Learned estimates of DFT results for materials that may not exist (not first-principles results)

[ML-DFT (r2SCAN)] SrN2 (space group C2/c), Sr and N on each other's sites, charge: 0: defect formation energy E_form of a closely spaced antisite pair = 7.28 eV
[ML-r2SCAN+rVV10] tetragonal AgBi4GaSe8 (space group P-42m, #111): me* = 0.275 m_0
[an ML model of a dielectric-dependent hybrid + spin-orbit coupling] LaAl0.25Lu0.75O3–Ba0.5Pb0.5Zr0.5Sn0.5O3 heterointerface, pseudomorphic on BiScO3(001) (remark: this method failed a lab check): conduction band step from LaAl0.25Lu0.75O3 to Ba0.5Pb0.5Zr0.5Sn0.5O3 = -2.29 eV
[ML-r2SCAN+rVV10] a-GeO2-ZnO-SnO2 (molar ratio 40:36:24) (remark: a learned potential made the glass): ΔEf = -1.69 eV per atom
[ML-r2SCAN+rVV10] Si10H10ClNO4 (space group P21/m): mh* = 2.44 m_0
[ML-DFT (r2SCAN)] monoclinic BeAlSiO3N (space group Pm, #6): εs = 6.6
[ML-HSE06 + spin-orbit coupling] Si0.28125Ge0.71875–Si0.96875Ge0.03125 heterointerface, pseudomorphic on Ge(110) (remark: this method failed a lab check): valence band step from Si0.96875Ge0.03125 to Si0.28125Ge0.71875 = 0.36 eV
[ML-r2SCAN with HSE06 band edges] Si (111) contacted by Pt7Cu, with Mo segregated at the interface (remark: this method failed a lab check): n-type SBH = 0.68 eV
[ML-DFT (r2SCAN)] cubic P3PdC4 (space group Pm-3m, #221): modulus of rigidity (G) = 107 GPa
[ML-r2SCANh] tetragonal Eu2SiO3Cl2 (space group I4/m, #87): formation energy = -3.10 eV per atom
[ML-DFT (r2SCAN)] MgHf2Pt3 (space group Imma): resistivity ρ at 300 K = 24.0 uOhm cm
[ML-HSE06 + spin-orbit coupling] GaAs0.1875Sb0.8125/ZnTe on GaSb(110) (remark: this method failed a lab check): valence band step from ZnTe to GaAs0.1875Sb0.8125 = 0.73 eV
[ML-DFT (r2SCAN)] cubic YTi7N8 (space group Fm-3m, #225): resistivity ρ at 300 K = 29.5 uOhm cm
[ML-DFT (r2SCAN)] triclinic Be4Ge2BPN8 (space group P1, #1): bulk modulus = 241 GPa
[ML-r2SCAN+rVV10 with HSE06 band edges] Pa-3 PtAs2(100) on P212121 As2O5(100): valence band step from As2O5 to PtAs2 = 2.96 eV
[ML-r2SCAN+rVV10] amorphous Si82Zr18 oxynitride with 37% N (remark: a learned potential made the glass): volumetric mass density = 3.15 g cm⁻³